crystal  symmetry  case  method  remark  result
W  -  isolated Te solute atom  ML-DFT-r2SCAN  -  E_sol relative to the pure solute element 3.34 eV
Hf2Ru4SnAu  #123  (113) facet  ML-DFT-r2SCAN  -  WF 4.25 eV
Ca6CoN5  #193  -  ML-DFT-r2SCAN  without LO-TO splitting  highest phonon wavenumber at q = 0 (without LO–TO splitting) 713 cm⁻¹
amorphous S28Zr52Se20  -  -  ML-r²SCAN+rVV10  a learned potential made the glass  formation energy relative to the pure elements -1.33 eV per atom
NaLiZrPt9Se6S6  C2/c  O on Se's site  ML-DFT-HSE06  further charges may be stable  acceptor ionization energy (0/1-) 1.54 eV
MgRh3Be  Pm-3m  -  ML-r²SCAN+rVV10  -  bulk modulus K 187 GPa
Hf  #194  isolated Bi solute atom  ML-DFT-r2SCAN  -  E_sol relative to the pure solute element -0.21 eV
single-layer ZrSe2 in contact with PtTe  -  -  ML-r²SCAN+rVV10  -  unrelaxed separation energy per unit area 0.30 J/m²